Machine-learning estimates, not calculations

estimated HSE06 predicts that the Se_O–Ca_Mg complex in rock-salt MgO has a binding energy (energy cost of separating the pair) for Ca_Mg^{×} + Se_O^{•} → (Ca_Mg-Se_O)^{•} of 0.1 eV.